These notes report only estimates from a machine-learned model of what the named methods would give, not calculations or measurements. Some random noise has been added.

In estimated r²SCAN, the relaxed work of separation (impurity left on the energetically preferred surface) associated with α-cristobalite-type SiO2 (101) covered first with boron at 0.56 monolayer coverage and then with Co (0001) (remark: not checked against measurements) is about 0.3 J m⁻².
As for arsenic replacing silicon next to interstitial aluminum in zinc-blende Si<sub>0.5</sub>Ge<sub>0.5</sub> (long-range-ordered alloy), the pair binding energy for neutral pair from neutral constituents (> 0 is attractive) with estimated HSE06 comes out at 0.15 eV.
Estimated r²SCAN predicts the work of separation (relaxed separated slabs minus the joined interface, per unit area, with the impurity on its preferred side) for Ti (0001) on BaO-terminated BaZrO3 (001) with hydrogen at an areal density of 4.5 nm^-2 trapped beneath the film (remark: not checked against measurements) to be 1.02 J m⁻².
The estimated r²SCAN value of the segregation energy for the Al (fcc)/Si (110) heterointerface hosting an interstitial tungsten atom (remark: an idealized interface) is -3.4 eV.
In the estimated r²SCAN description of Os (0001)/C-terminated WC (0001) with carbon impurities at 4.6e14 cm⁻² between film and substrate (remark: not checked against measurements), the film-substrate work of separation (including relaxation, with the impurity remaining on the surface where it is more stable) is 3.6 J m⁻².
With estimated r²SCAN, the interfacial dopant segregation energy for the magnesium-on-Si substitution at the interface of Ti3Rh5 (relaxed from COD 1523696) on Si (111) (remark: an idealized interface) is about -3.07 eV.
For the VSi2/SiGe (100) heterointerface hosting a single ruthenium interstitial (remark: an idealized interface), the bulk-to-interface transfer energy (dopant energy at the best interface site minus that in the semiconductor) at the estimated r²SCAN level of theory is -2.49 eV.
For a system consisting of a pair made of a P monovacancy and Au substituting for Ga in zinc blende GaP (F-43m, No. 216), the estimated HSE06 association energy (energy cost of separating the pair) for neutral pair from neutral constituents is about 2.7 eV.
In this work, the pair binding energy (energy released on pairing) for neutral pair from neutral constituents for oxygen-site arsenic neighboring oxygen-site nitrogen in cuprite Cu₂O at the estimated HSE06 level is -0.1 eV.
The interfacial dopant segregation energy obtained with estimated r²SCAN for magnesium on a host lattice site at the boundary between SiGe (100) and a film of NiSi2 (remark: an idealized interface) is -2.52 eV.
The entry for Sn (100) bonded to TiN (001) with oxygen at a coverage of 0.20 ML in between (remark: not checked against measurements) records the estimated r²SCAN interfacial work of separation (both surfaces relaxed, impurity retained by the one that binds it more strongly) as 0.6 J m⁻².
Question: For platinum at an interstitial site at the Zr5Ge3/Ge (111) interface (remark: an idealized interface), what is the bulk-to-interface transfer energy (dopant energy at the best interface site minus that in the semiconductor) in estimated r²SCAN? Answer: about -2.01 eV.
Using estimated HSE06, we find that the association energy (neutral defects, energy cost of separating the pair) for a Co–Hf defect pair (Co_Ge–Hf_i) in Ge is 2.34 eV.
Density functional theory with estimated r²SCAN puts the relaxed work of separation (cost per unit area of detaching the film, with the impurity on the more favourable face) for Sn (100) on Ni2B (101) with 7.5e14 atoms/cm² of boron trapped beneath the film (remark: not checked against measurements) at 1.3 J m⁻².
Q: What is the estimated r²SCAN segregation energy (energy change on moving the dopant from inside the semiconductor to its most stable interface site) for the Ni2P/Ge (111) interface with an interstitial titanium atom (remark: an idealized interface)? A: about -3.86 eV.
For an interface holding oxygen impurities at 1.1e15 cm⁻² between K (110) and Si-terminated La2SiO5 (010) (remark: not checked against measurements), we find the estimated r²SCAN film-substrate work of separation (including relaxation, with the impurity remaining on the surface where it is more stable) to be 0.0 J m⁻².
The estimated r²SCAN relaxed adhesion energy (work per area to split the interface, minimized over which surface keeps the impurity) for the NiAl (110)/Y-terminated YB2 (0001) junction incorporating magnesium at 8.5 atoms per nm² (remark: not checked against measurements) is 1.7 J m⁻².
Result for Mn_Ge-O_Ge in zincblende Si0.5Ge0.5 (F-43m, #216, alloy with ordered site occupancy), estimated HSE06 level, E_b for neutral defects (isolated defects minus complex): 1.34 eV.
